# Learned estimates of DFT results for possibly hypothetical materials

With ML-r2SCAN, we obtain for rhombohedral MnCo$_2$Ga$_4$ [R-3m] a states at Fermi level with spin-orbit coupling of 0.385 per eV per atom.
With ML-r2SCAN, we obtain for NdCu2In [Fm-3m] a rms Fermi velocity of 6.67 ×10⁵ m/s.
With ML-HSE06, we obtain for a Se dopant on a Sb site (SeSb) in orthorhombic K$_2$AgSb [Cmcm] (remark: further charges may be stable) a transition level below conduction band (+1/0) of 0.07 eV.
With ML-r2SCAN, we obtain for BiNiCu [Imma] a Poisson ratio of 0.357.